Values estimated by a neural network for known or invented materials (not simulated directly):

| compound | space group | theory | remark | top optical phonon [cm-1] |
|---|---|---|---|---|
| CaZn(SeO3)2 | P21/c | ML-r²SCAN | without LO-TO splitting | 856 |
| Ga8SrY3Zn8 | I4/mmm | ML-r²SCAN | without LO-TO splitting | 245 |
| AgFeO4Si | I-4 | ML-r²SCAN | without LO-TO splitting | 951 |
| BiNOF6 | P-1 | ML-r2SCAN+rVV10 | without LO-TO splitting | 2032 |
| Co2GaLaO7Sr2 | Ima2 | ML-r²SCAN | without LO-TO splitting | 714 |
| V4Mn2C5 | R3 | ML-r²SCAN | without LO-TO splitting | 771 |
| Mg50Y3Zr | P3m1 | ML-r²SCAN | without LO-TO splitting | 320 |
| AgNdO12P4 | P2_1/c | ML-r²SCAN | without LO-TO splitting | 1320 |
| ClCrO4Tm | C2/m | ML-r²SCAN | without LO-TO splitting | 999 |
| TeAl2Sb2 | P63/mmc | ML-r²SCAN | without LO-TO splitting | 352 |
| In3Ir2La9S3Se18 | P1 | ML-r²SCAN | without LO-TO splitting | 300 |
| AgGa3Pd6 | Cmmm | ML-r²SCAN | without LO-TO splitting | 228 |